Formula, Symmetry, Functional, "Isotropic average of the lattice thermal conductivity tensor at 300 K without isotopic disorder (phonon Boltzmann equation, r2SCAN meta-GGA) [W m⁻¹ K⁻¹]"
NiZnGd2O5, "P-1, triclinic", ML-r2SCAN, 3